# A fitted model's guesses for known or invented materials (not calculations)

We ran ML-r²SCAN with HSE06 band edges on Ti at the Nb position (Ti_Nb) in trigonal BaNbSbO6 (P-31c, no. 163) (remark: further charges may be stable) and found that its acceptor ionization energy (1-/0) is 1.5 eV.

When Li at the Hg position (Li_Hg) in rhombohedral HgGa4P4Se (R3m, no. 160) is calculated with ML-DD-RSH-CAM (remark: further charges may be stable), the acceptor ionization energy (1-/0) is 0.0 eV.

We ran ML-r²SCAN with HSE06 band edges on a Cu-on-Fe antisite defect (Cu_Fe) in rhombohedral copper(I) ferrite (R-3m, no. 166) (remark: further charges may be stable) and found that its acceptor ionization energy (1-/0) is 0.9 eV.

When Gd at the Hf position (Gd_Hf) in rhombohedral Ca7Hf(BO3)6 (R-3, no. 148) is calculated with ML-HSE06 (remark: further charges may be stable; 4f levels left out), the acceptor ionization energy (1-/0) is 0.7 eV.

When a Cs-on-S antisite defect (Cs_S) in triclinic Cs2SiS3 (P-1, no. 2) is calculated with ML-r²SCAN+rVV10 with HSE06 band edges (remark: further charges may be stable), the acceptor ionization energy (1-/0) is 3.2 eV.

We ran ML-r²SCAN with HSE06 band edges on Mg at the Al position (Mg_Al) in κ-aluminium oxide (remark: further charges may be stable) and found that its acceptor ionization energy (1-/0) is 1.8 eV.

We ran ML-r²SCAN+rVV10 with HSE06 band edges on Si at the P position (Si_P) in orthorhombic LiBe4P3 (Cmcm, no. 63) (remark: further charges may be stable) and found that its acceptor ionization energy (1-/0) is 0.2 eV.

We ran ML-r²SCAN with HSE06 band edges on Si on Tl's site in KRbNa4Tl2O6 (Cc) (remark: further charges may be stable) and found that its acceptor ionization energy (1-/0) is 2.7 eV.

When Sb vacancy in LiAl3SiSb2 (P3m1) is calculated with ML-r²SCAN+rVV10 with HSE06 band edges (remark: further charges may be stable), the acceptor ionization energy (1-/0) is 0.5 eV.

We ran ML-r²SCAN+rVV10 with HSE06 band edges on Si at the P position (Si_P) in orthorhombic Sr3P4 (Fdd2, no. 43) (remark: further charges may be stable) and found that its acceptor ionization energy (1-/0) is 0.8 eV.

We ran ML-HSE06 on C at the O position (C_O) in monoclinic monocalcium silicate (C2/c, no. 15) (remark: further charges may be stable) and found that its acceptor ionization energy (1-/0) is 3.7 eV.

We ran ML-DD-RSH-CAM on Cs on Ba's site in Ba4Ga2O7 (P21/c) (remark: further charges may be stable) and found that its acceptor ionization energy (1-/0) is 2.0 eV.